Values estimated by a neural network for possibly hypothetical materials.

When Fd-3m Si (111) covered by Fd-3m HfMo2 (111) is calculated with ML-r²SCAN+rVV10 (remark: this method failed a lab check), the work of separation (WoS) is 4.5 J/m^2. When P-3m1 Ta2C(10-10) on I4/mmm Ca4Sb2O(001) is calculated with ML-r²SCAN+rVV10 (remark: this method failed a lab check), the work of separation (WoS) is 2.0 J/m^2.